- ZnTiNb2O8 (zinc titanium niobium oxide) (Cm), temperature: 300: ML-r2SCAN meta-GGA isotope-pure κ_ph at T = 300 K, averaged over directions (BTE, r2SCAN) 3.2 W m⁻¹ K⁻¹
- cubic Laves phase ScNi2 (100) contact to orthorhombic Ca3SiO (110): ML-r²SCAN+rVV10 with HSE06 band edges (remark: this method failed a lab check) n-type Schottky barrier height 0.7 eV
- Tm2Ti2O7 (Fd-3m): ML-r²SCAN and HSE06 static dielectric constant 154
- FeAsO4 (Pna21): ML-r²SCAN+U (remark: without LO-TO splitting) highest Γ-point phonon frequency 964 cm-1
- NiRb6Ge2Se8 (C2/m): ML-rev-vdW-DF2 heat of formation -0.9 eV per atom
- GaAg2BS4 (I-4), V_Ag: ML-HSE06 hybrid DFT (remark: further charges may be stable) (0/-1) acceptor level above the valence band 0.1 eV
- CsRbSrCeO4 (C2): ML-G0W0 with spin-orbit coupling predicted bandgap energy 4.6 eV
- junction between InAlSb (In fraction 0.1875) and ZnTe on GaSb(001): ML-HSE06+SOC (remark: this method failed a lab check) valence band step from ZnTe to In0.1875Al0.8125Sb 0.5 eV
- InSe2H (Pc): ML-r²SCAN+rVV10 m_h 1.0 m₀
- Zr2GaSb (P21/m): ML-HSE06 hybrid DFT predicted bandgap energy 0.0 eV
- fcc platinum, Ta at infinite dilution: ML-r2SCAN meta-GGA solution enthalpy referenced to the pure solute element -3.8 eV
- LuOAt (R3m): ML-HSE06 hybrid DFT predicted bandgap energy 2.7 eV
- ZrLi2Te2Se (C2/m), As_Te: ML-HSE06 hybrid DFT (remark: further charges may be stable) (+1/0) donor level above the valence band 0.1 eV
- junction between InGaAs (In fraction 0.8125) and In0.375Al0.375Ga0.25As on InP(001): ML-HSE06+SOC (remark: this method failed a lab check) valence band step from In0.375Al0.375Ga0.25As to In0.8125Ga0.1875As 0.2 eV
- Fe4Zn intermetallic (I4/m), (100) facet: an ML model of the study of adsorption in HSE06+D4 (starting from r²SCAN's structures) CO adsorption energy (HSE06+D4) -2.1 eV
- NbPd2Cu intermetallic (I4/mmm), (112) facet: ML-r2SCAN meta-GGA surface energy 1.9 J m⁻²